Machine-learning estimates, not calculations

* LaCuO3(01-12)/Sr2Sn(001) interface: estimated r2SCAN+rVV10 (remark: this method failed a lab check: work of separation) work of separation (WoS) 3.8 J/m2
* HfMo2(111)/K2SiF6(111) interface: estimated r2SCAN+rVV10 (remark: this method failed a lab check: work of separation) work of separation (WoS) 0.96 J/m2
* PaAs(100)/Sr2Ru3O10(10-1) interface: estimated r2SCAN+rVV10 work of separation (WoS) 4.95 J/m2
* In(101)/CuS2(110) interface: estimated r2SCAN+rVV10 work of separation (WoS) 1.01 J/m2
* CrB4(100)/Nb3B2(111) interface: estimated r2SCAN+rVV10 work of separation (WoS) 5.19 J/m2
* P63/mmc AuSn(10-10) on P63mc CdS(10-10): estimated r2SCAN+rVV10 (remark: this method failed a lab check: work of separation) work of separation (WoS) 0.61 J/m2
* Ti3AlN(110)/β-Co(100) interface: estimated r2SCAN+rVV10 work of separation (WoS) 4.59 J/m2
* FePt(001)/NaMgF3(101) interface: estimated r2SCAN+rVV10 (remark: this method failed a lab check: work of separation) work of separation (WoS) 0.91 J/m2
* ZrW2(110)/cubic PbTiO3(110) interface: estimated r2SCAN+rVV10 (remark: this method failed a lab check: work of separation) work of separation (WoS) 3.5 J/m2
* Cu2CdSiTe4(110)/KErS2(10-14) interface: estimated r2SCAN+rVV10 work of separation (WoS) 0.5 J/m2
* GaSe(0001) (P6_3/mmc)/Ag3AsS4(010) interface: estimated r2SCAN+rVV10 work of separation (WoS) 0.28 J/m2
* CuS2(100)/SrNb4O6(001) interface: estimated r2SCAN+rVV10 work of separation (WoS) 1.63 J/m2
* LiI(100)/ZnIn2Te4(100) interface: estimated r2SCAN+rVV10 work of separation (WoS) 0.2 J/m2
* ZnSb2O6(100)/CdTe(100) interface: estimated r2SCAN+rVV10 work of separation (WoS) 0.55 J/m2
* Ho(0001)/hexagonal La(0001) interface: estimated r2SCAN+rVV10 work of separation (WoS) 2.05 J/m2
* Re(0001)/CoGe(100) interface: estimated r2SCAN+rVV10 work of separation (WoS) 4.08 J/m2
* SiTe2(01-11)/cubic GeTe(100) interface: estimated r2SCAN+rVV10 (remark: this method failed a lab check: work of separation) work of separation (WoS) 0.25 J/m2
* TbN(100)/AlNbO4(110) interface: estimated r2SCAN+rVV10 work of separation (WoS) 1.53 J/m2
* CoPt(101)/W2C(010) interface: estimated r2SCAN+rVV10 work of separation (WoS) 4.8 J/m2
* CdTe(110)/RbF(100) interface: estimated r2SCAN+rVV10 work of separation (WoS) 0.24 J/m2
* Nb5Ge3(110)/Pb(100) interface: estimated r2SCAN+rVV10 work of separation (WoS) 2.09 J/m2
* Ti2InN(0001)/LaMg(110) interface: estimated r2SCAN+rVV10 work of separation (WoS) 2.7 J/m2
* BiTi8O7(010)/Li2Te(111) interface: estimated r2SCAN+rVV10 (remark: this method failed a lab check: work of separation) work of separation (WoS) 0.57 J/m2
* LaBi(100)/InI(010) interface: estimated r2SCAN+rVV10 (remark: this method failed a lab check: work of separation) work of separation (WoS) 0.66 J/m2
* RbSmS2(10-14)/hexagonal BN(0001) interface: estimated r2SCAN+rVV10 work of separation (WoS) 0.26 J/m2
* PrPt2(110)/Si(110) interface: estimated r2SCAN+rVV10 (remark: this method failed a lab check: work of separation) work of separation (WoS) 3.2 J/m2
* RuAl2(111)/BaMg2Bi2(10-11) interface: estimated r2SCAN+rVV10 work of separation (WoS) 1.41 J/m2
* Imm2 Cu2GeTe3(010) on P4/nmm PrOBr(001): estimated r2SCAN+rVV10 (remark: this method failed a lab check: work of separation) work of separation (WoS) 0.21 J/m2
* BaTe(100)/Ba2NF(10-14) interface: estimated r2SCAN+rVV10 work of separation (WoS) 0.49 J/m2
* NdScO3(001)/cubic GaN(110) interface: estimated r2SCAN+rVV10 work of separation (WoS) 2.02 J/m2
* Pm-3m ZrRh3(110) on P6/mmm ZrB2(10-11): estimated r2SCAN+rVV10 work of separation (WoS) 4.44 J/m2
* Ti5Se4(110)/MgGeN2(100) interface: estimated r2SCAN+rVV10 (remark: this method failed a lab check: work of separation) work of separation (WoS) 1.42 J/m2